Calculated results with some random noise added

Calculations on a pair made of N at an interstitial site and a Nb substitutional on Hf (N_i–Nb_Hf) in baddeleyite-type hafnium oxide with approximate HSE06 (remark: Nb_Hf–N_i can rearrange into a lower defect; N_i can rearrange into a lower defect) yield a binding energy Eb (neutral pair from neutral constituents, positive = bound) of 1.77 eV. With approximate HSE06, we obtain for a pair made of O at an interstitial site and a P substitutional on Ge (O_i–P_Ge) in zinc-blende SiGe (chemically ordered alloy) a binding energy Eb (P_Ge^• + O_i^× + 2 e⁻ ⇌ (P_Ge-O_i)′, positive = bound) of 0.88 eV. With approximate HSE06, we obtain for a pair made of a vacancy on the O sublattice and a F substitutional on O (V_O–F_O) in α-quartz germanium dioxide (P3_121, no. 152) (remark: F_O–v_O(+3) may not be converged) a binding energy Eb (F_O^• + V_O^•• ⇌ (F_O-V_O)^•••, positive = bound) of -0.27 eV. Calculations on Mn on Ga's site next to a vacancy of Ga in wurtzite GaN (P63mc) with approximate HSE06 yield a binding energy Eb (Mn_Ga^× + V_Ga^× ⇌ (Mn_Ga-V_Ga)^×, positive = bound) of 0.9 eV.